Formula, Symmetry, Theory, Static permittivity
orthorhombic Cs3AgPb4, Pmmn, ML-r²SCAN, 14